crystal; functional; remark; unrelaxed work of separation [J/m²]
BaIr gate electrode on a-SiO2; ML-r²SCAN; a learned potential made the glass; 1.88
largely disordered strontium gate electrode on a-HfSiO4; ML-r²SCAN; a learned potential made the glass; 2.89
Ru3Ni gate electrode on a-ZrO2; ML-r²SCAN; a learned potential made the glass; 2.05
Ta3Ti on amorphous HfSiO4; ML-r²SCAN; a learned potential made the glass; 2.63
crystalline Ru3Ti gate electrode on a-Al2O3, with 4.5 O/nm² at the interface; ML-r²SCAN; a learned potential made the glass; 2.49
crystalline ruthenium gate electrode on a-SiO2; ML-r²SCAN; a learned potential made the glass; 0.71
BeNi gate electrode on a-Al2O3; ML-r²SCAN; a learned potential made the glass; 2.27
crystalline zirconium gate electrode on a-HfSiO4, with 4.5 O/nm² at the interface; ML-r²SCAN; a learned potential made the glass; 2.29
largely disordered Si3Ni on amorphous ZrO2 with 7 O/nm² between them; ML-r²SCAN; a learned potential made the glass; 3.07
Ca3Zn gate electrode on a-Al2O3; ML-r²SCAN; a learned potential made the glass; 2.77
BeSb gate electrode on a-HfO2; ML-r²SCAN; a learned potential made the glass; 1.96
largely disordered PbPd on amorphous HfO2 with 2 O/nm² between them; ML-r²SCAN; a learned potential made the glass; 1.65
largely disordered AuTi gate electrode on a-HfO2; ML-r²SCAN; a learned potential made the glass; 3.29
Lu3Ga gate electrode on a-Al2O3, with 2 O/nm² at the interface; ML-r²SCAN; a learned potential made the glass; 3.87
YIn3 gate electrode on a-ZrO2; ML-r²SCAN; a learned potential made the glass; 1.76
largely disordered CrZr on amorphous HfSiO4; ML-r²SCAN; a learned potential made the glass; 3.14